NaInGa2S5 (P21/c); ML-r2SCAN+rVV10; Young's modulus 47.5 GPa
BaSrBi2 (Cmcm); ML-r2SCAN+rVV10; Young's modulus 42.4 GPa